Estimates, from a fitted model

# ML-estimated Debye temperature [kelvins]; ML-estimated modulus of compression [gigapascals]
K5Sb2Te6, 131 12.7
MnNb2.3Ta0.7S6, 330 77
Ta2V0.3Si3.7, 524 194
Pb0.3Sn0.7Se0.09Te0.91, 190 41.0
Mg0.001TePb0.999, 168 41.0
BaLaCuO4 (space group I4/mmm), 377 109
Nd4CoCd, 177 47.3
Si2Mg, 462 63
tetragonal CaCdBi2 (space group I4/mmm), 148 38.4
GeB2W5, 404 321
GdRhSi, 285 120
BaSnPt, 187 69
La3Mn4Sn11.05Pt1.95, 231 79
K(PtSe)2, 148 37.2
Ba0.8Sr0.2Pb3, 130 34.3
Gd26Sn9Ru8, 196 61
Ca0.68Sr0.32Pd3P, 233 114
Pd0.29Rh0.71, 437 244
SNb2P, 416 182
CrSnTe3, 181 33.2
Ba3Mn2RuO9, 373 117
Re2Hg2S7, 182 41.1
BSn, 380 98
GeAg2O3, 231 79